Throughout this document, values are a machine-learned model's estimates of what the named functional would produce, not calculations or measurements. Some random noise has been added.

Turning to the Ni(001)/SiC(110) (zinc blende structure) junction incorporating N at 9.3 atoms per nm² (remark: not checked against measurements), the ML-predicted r2SCAN work of separation amounts to about 2.22 J/m².
The ML-predicted r2SCAN+rVV10 value of the separation energy per unit area (after relaxation, impurity kept on the side that minimizes the energy) for an interface holding 11.9 atoms/nm² of Mg between Bi(0001) and MnP-type NiGe(011) (remark: this method has passed no lab check, and failed one on pairs that react) is 1.3 J/m2.
The entry for the first-neighbour pair formed by one S atom in place of a host O atom and Pd at a site normally held by Ti in anatase TiO2 (remark: all defects neutral) records the ML-predicted HSE06 defect-pair binding energy as 1.63 eV.
Applied to Ni(111)/TaN(001) (rock salt structure) with B at 0.33 monolayer coverage between film and substrate (remark: not checked against measurements), ML-predicted r2SCAN gives the relaxed separation energy per unit area as about 3.4 J/m².
This section concerns an interstitial Zn atom in the first coordination shell of substitutional Ag in silicon, whose binding energy (separated minus paired, all defects neutral) in ML-predicted HSE06 is 1.4 eV.
For the best-site segregation energy of the ErSi/Ge(001) heterointerface hosting a substitutional Te atom (remark: an idealized interface), ML-predicted r2SCAN yields about -2.3 eV.
For the interface segregation energy (lowest-energy interface site minus semiconductor bulk site) of one C atom in place of a host Si atom at the interface that Si(001) forms with HfGe2 (remark: an idealized interface), ML-predicted r2SCAN yields about -0.45 eV.
With ML-predicted HSE06, the neutral-pair binding energy (positive when the pair is more stable than its separate neutral parts) for a single Sc interstitial immediately neighbouring a single Ta atom replacing Zr in HfZrO4 (Pc) is 0.1 eV.
When an interstitial Al atom paired with Mn on the Ge sublattice at nearest-neighbour distance in Ge is treated with ML-predicted HSE06, the defect-pair binding energy (all species neutral, positive for attraction) is about 2.2 eV.
The ML-predicted HSE06 value of the defect-pair binding energy (all species neutral, positive for attraction) for a pair of adjacent defects in Ge comprising the S_i defect and interstitial Al is 0.8 eV.
Evaluating the pair binding energy (energy of the isolated neutral defects minus that of the neutral pair) for a single Si atom replacing O and the F-on-O substitution side by side in monoclinic ZrO2 with ML-predicted HSE06 gives 2.1 eV.
Based on ML-predicted HSE06, the association energy (energy released on pairing, with all species neutral) for the first-neighbour pair formed by P occupying one O site and the Li_In substitutional defect in crystalline InGaZnO4, with Ga and Zn ordered in rows is estimated at 2.8 eV.
Q: What is the ML-predicted HSE06 defect-defect binding energy for the nearest-neighbour configuration of interstitial H and Sb substituting for As in AlAs (remark: all defects neutral)? A: 0.8 eV.
For the B_Si substitutional defect at the interface between amorphous Al2Mg2O5 and Si(001) (remark: an idealized interface; a learned potential made the glass), the segregation energy (energy change on moving the dopant from inside the semiconductor to its most stable interface site) expected from ML-predicted r2SCAN is -0.8 eV.
Here the segregation energy (minimum dopant energy over interface sites minus its energy within the semiconductor) for interstitial N at the boundary between Ge(110) and a film of W2B (remark: an idealized interface) is given by ML-predicted r2SCAN as -1.9 eV.
The short answer is that the ML-predicted HSE06 trap binding energy (last interstitial only, all species neutral, positive if trapped) for a single O interstitial added to the vacancy-centred SeV cluster in germanium is 1.7 eV.
